Compound  Method  Remark  W_sep [J/m^2]
CaCN2(01-12)/BaSnO3(110) interface  ML-r²SCAN+rVV10  this method failed a lab check  1.16